A fitted model's guesses for materials that may not exist

Calculations on AuPd2CoHf4 (R-3m) with ML-r2SCAN yield a min. plasma freq. of 2.95 eV.

Calculations on Pd8Ru7Pb2 (P42/m) with ML-r2SCAN yield a min. plasma freq. of 2.34 eV.